Surrogate-model predictions

ML-predicted r2SCAN run on C [Fd-3m, cubic], diffusion of the Au_C-V_C complex, diamond-cubic, singly negative finished: migration barrier = 9.05 eV
ML-predicted HSE06 run on SiC [P63mc, hexagonal], diffusion of the F_C-V_C complex, 4H, singly positive finished: migration barrier = 3.96 eV
ML-predicted r2SCAN run on SiGe [F-43m], Ni migration by the interstitial mechanism, ordered zinc-blende, charge 0 finished: migration barrier = 0.42 eV
ML-r2SCAN run on yttrium aluminum oxide (Y3Al5O12) [Ia-3d, cubic], In interstitial migration, garnet, triply positive finished: migration barrier = 1.08 eV
ML-estimated HSE06 run on BN [F-43m, cubic], Bi interstitial migration, zinc-blende, triply positive finished: migration barrier = 3.44 eV
ML-predicted r2SCAN run on zinc sulfide (ZnS) [F-43m, cubic], diffusion of the Sn_Zn-V_Zn complex, zinc-blende, net charge 0 finished: migration barrier = 1.64 eV
surrogate r2SCAN run on titanium oxide (TiO2) [P42/mnm, tetragonal], Mo interstitial migration, rutile, triply positive finished: migration barrier = 1.76 eV
surrogate r2SCAN run on YOF [R-3m, rhombohedral], Na interstitial migration, rhombohedral, singly positive finished: migration barrier = 1.96 eV
estimated r2SCAN run on cobalt silicide (CoSi2) [Fm-3m, cubic], diffusion of the Al_Si-V_Si complex, fluorite-type finished: migration barrier = 1.95 eV
ML-predicted r2SCAN run on tungsten selenide (WSe2) [P63/mmc, hexagonal], S interstitial migration, bulk 2H, doubly positive finished: migration barrier = 1.22 eV
surrogate r2SCAN run on LaAlO3 [R-3c], S migration by the interstitial mechanism, rhombohedral, charge -2 finished: migration barrier = 1.3 eV
surrogate r2SCAN run on lithium tantalum oxide (LiTaO3) [R3c, rhombohedral], Al interstitial migration, rhombohedral, singly positive finished: migration barrier = 1.47 eV